Machine-learning estimates, not calculations

Crystal  Case  Functional  Result
monoclinic HfO2  interstitial Hf next to interstitial O  estimated HSE06  binding energy, neutral complex from neutral partners 5.92 eV
monoclinic ZrO2  Hf substituting for Zr with an interstitial N atom as its nearest neighbour  ML-HSE06  pair binding energy at total charge -2 0.04 eV
Hf0.5Zr0.5O2 in hafnia's polar orthorhombic form, with Hf and Zr in alternate (001) planes  nearest-neighbor pair of interstitial F and Cd in place of one Zr atom  ML-estimated HSE06  binding energy (Fermi level at mid-gap) 0.1 eV
sapphire (Al2O3)  Na_i defect immediately neighbouring La occupying one Al site  ML-predicted HSE06  binding energy (positive if they attract) (La_Al(+1) + Na_i(+1) → La_Al–Na_i(+2)) 0.02 eV